At the ML-r2SCAN meta-GGA level, the (110) surface plane of NiPt5Te12 (space group C2/m, monoclinic) shows a work function of 4.77 eV.